cubic scandium cobalt ruthenium silicide ScCoRuSi [#216] by ML-DFT (r2SCAN) => K_0 198 GPa
orthorhombic Y2ScH3O3 [#44] by ML-DFT (r2SCAN) => K_0 134 GPa
Cr10Re3OsN12O [P-6m2] by ML-DFT-PBEsol => K_0 365 GPa
cubic SnAg2Cd intermetallic [#225] by ML-DFT (r2SCAN) => K_0 79 GPa
triclinic tin iron oxide SnFe23O48 [#1] by ML-r2SCAN+U => K_0 100 GPa
LaCoSn2 [Cmcm] by ML-DFT (r2SCAN) => K_0 76 GPa
tetragonal Ba12La4Ga3CuSn4 [#111] by ML-DFT (r2SCAN) => K_0 23.4 GPa
cubic La9CuNi2 intermetallic [#221] by ML-DFT (r2SCAN) => K_0 35.0 GPa
rhombohedral Mn3O2(SO4) [#146] by ML-r2SCAN+U => K_0 66 GPa
hexagonal titanium tungsten carbide Ti3W10C13 [#194] by ML-DFT (r2SCAN) => K_0 356 GPa
rhombohedral zirconium aluminum cobalt oxide Zr3Al2CoO [#160] by ML-DFT (r2SCAN) => K_0 146 GPa
monoclinic Sc4Zn6SbRu9Au4 [#12] by ML-DFT (r2SCAN) => K_0 162 GPa
Mg3V6Fe5Ge3Ru4 [C2] by ML-DFT (r2SCAN) => K_0 162 GPa
triclinic K4Ac2LaYSe8 [#2] by ML-r2SCAN+rVV10 => K_0 35.5 GPa
tetragonal ZrMn3Ir2Pd3Pt3 [#115] by ML-DFT (r2SCAN) => K_0 203 GPa
trigonal KSn2SbSe6 [#162] by ML-DFT (r2SCAN) => K_0 19.8 GPa